Crystal, Symmetry, System, Method, c-axis phonon thermal conductivity kph [W m-1 K-1]
Ba3Ce2O7, "I4/mmm, tetragonal", at 300 K, ML-DFT-r2SCAN, 1.47
Ba2GeO2S2, "P21/m, monoclinic", at 300 K, ML-r2SCAN+rVV10, 1.90